Approximate values from a learned model (not simulated directly)

ML-r2SCAN+rVV10 run on P63/mmc TlInS2(0001) on Cmce Ba2PdF6(100) (remark: this method failed a lab check) finished: work of separation = 0.3 J/m²
ML-r2SCAN+rVV10 run on GaP(110) (F-43m) on a Ti2AlN(0001) (P6_3/mmc) substrate (remark: this method failed a lab check) finished: work of separation = 3.4 J/m²
ML-r2SCAN+rVV10 run on BN(0001) (P6_3/mmc) on a MgGeP2(001) (I-42d) substrate (remark: this method failed a lab check) finished: work of separation = 0.2 J/m²
ML-r2SCAN+rVV10 run on SrSe(100) (Fm-3m) on a CdCN2(01-12) (R-3m) substrate (remark: this method failed a lab check) finished: work of separation = 0.5 J/m²